Rough figures, taken from calculations and perturbed at random

Task: estimate the approximate HSE06 result for a nearest-neighbor pair of a V_O vacancy and substitutional Al on the Hf sublattice in HfZrO4 (Pc) (an ordered alloy).
Answer: binding energy (attraction positive) for Al_Hf(-1) + v_O(+1) → Al_Hf–v_O(0) 0.78 eV